Compound  Space group  Method  Cohesive energy [eV/atom]
MoSn3As6  Cmmm  ML-r2SCAN+rVV10  3.48
TiFe2RhTa  P4/mmm  ML-r2SCAN  5.79